| Formula | Symmetry | Theory | Remark | Result |
|---|---|---|---|---|
| VPt<sub>2</sub>/GaP (001) interface | - | ML-r2SCAN with HSE06 band edges | this method failed a lab check | Schottky barrier height for electrons 1.19 eV |
| sulfur(VI) oxide (SO<sub>3</sub>) | P-1 | ML-hybrid DFT (HSE06) | - | high-frequency relative permittivity 2.31 |